Machine-learning estimates, not calculations

Q: What does surrogate HSE06 give for Ru on Si's site next to Se on C's site in 4H-SiC?
A: The binding energy associated with Ru_Si(-1) + Se_C(+1) → Ru_Si–Se_C(0) is 1.97 eV.

Task: estimate the ML-predicted HSE06 result for Te on the As sublattice and the Cu interstitial on neighbouring sites in CuAu-I ordered InGaAs2 (space group P-4m2) (an ordered alloy).
Answer: binding energy with pair and constituents neutral -0.31 eV

Task: estimate the ML-HSE06 result for interstitial F next to interstitial O in bulk hexagonal BN.
Answer: charge-neutral pair binding energy 2.35 eV

Task: estimate the ML-HSE06 result for Be substituting for Ga immediately neighbouring Nb substituting for Ga in hexagonal GaN.
Answer: neutral-state association energy 2.94 eV

Q: What does ML-estimated HSE06 give for the nearest-neighbour pair of one Zr atom in place of a host Ga atom and Ni occupying one Ga site in monoclinic Ga2O3?
A: The complex binding energy, Ni_Ga(0) + Zr_Ga(+1) → Ni_Ga–Zr_Ga(+1) is 0.02 eV.

Q: What does surrogate HSE06 give for a H_i interstitial beside fluorine in place of one germanium atom in SiGe, ordered as zinc blende (the real alloy is random)?
A: The reaction energy gain for F_Ge(+2) + H_i(-1) → F_Ge–H_i(+1) is 2.3 eV.

Q: What does estimated HSE06 give for I on O's site next to In on Zn's site in wurtzite ZnO?
A: The binding energy in the neutral charge state is -0.66 eV.

Task: estimate the estimated HSE06 result for W at a Be site paired with a Be vacancy in wurtzite BeO.
Answer: binding energy (attraction positive) for W_Be(-2) + v_Be(-2) → W_Be–v_Be(-4) -1.26 eV

Q: What does ML-predicted HSE06 give for the Be_In-Ca_In complex in bixbyite In2O3 (space group Ia-3)?
A: The charge-conserving binding energy for Be_In(-1) + Ca_In(-1) → Be_In–Ca_In(-2) is -0.19 eV.

Q: What does estimated HSE06 give for a complex of the Mn interstitial and the As_N substitutional defect at nearest-neighbour separation in beta-Si3N4 (space group P63/m)?
A: The binding energy of the complex formed via As_N(0) + Mn_i(-1) → As_N–Mn_i(-1) is 0.73 eV.

Task: estimate the ML-estimated HSE06 result for Ru at a site normally held by Ge next to As at a site normally held by Ge in germanium.
Answer: binding energy, neutral complex from neutral partners 0.45 eV

Q: What does estimated HSE06 give for N on O's site next to interstitial Co in monoclinic ZrO2?
A: The association energy for N_O(-1) + Co_i(+2) → N_O–Co_i(+1) is 0.91 eV.

Task: estimate the surrogate HSE06 result for the nearest-neighbour pair of Sc at a site normally held by Al and a single Sc atom replacing Al in α-Al2O3.
Answer: energy lowering upon pairing, Sc_Al(0) + Sc_Al(+1) → Sc_Al–Sc_Al(+1) 0.27 eV

Q: What does surrogate HSE06 give for the Si_Al substitutional defect with C occupying one Al site as its nearest neighbour in wurtzite AlN?
A: The binding energy of the neutral pair is 2.62 eV.

Q: What does ML-HSE06 give for an extra, interstitial H atom paired with a Li interstitial in rock-salt MgO?
A: The binding energy at E_F = the conduction band's bottom is 0.89 eV.

Task: estimate the surrogate HSE06 result for a single O atom replacing As as a nearest neighbour of the Ga_Al substitutional defect in zinc-blende AlAs (space group F-43m).
Answer: binding energy (positive if they attract) (Ga_Al(0) + O_As(-1) → Ga_Al–O_As(-1)) 0.46 eV